Estimates, from a fitted model

Table. ML-estimated high-frequency dielectric constant.
Cd3Cs4F10, 2.35
EuBr2, 3.29
CaCu2SnSe4, 7.6
TbScTe3, 10.8
K9SnB3S11, 3.41
La2C3O6, 3.52
Zn0.04Cd0.96As2, 11.2
PdRb3I7, 4.97
Hg3Na6SO9, 3.09
Hf0.8Eu0.2O1.9, 4.22
CeZn3P1.8Sb1.2, 14.6
Mn0.13Cd0.87Se, 6.3
Sr0.02Li0.18CdP2, 9.1
LiV0.06I0.94O3, 3.40
ZnCsF3, 2.22
Ti4Mg3SrO12, 4.91